Machine-learning estimates, not calculations

monoclinic HfO2, Cd on Hf's site next to Zr on Hf's site; estimated HSE06 (remark: shallow levels aren't counted); +1/0 thermodynamic level (from VBM) 0.37 eV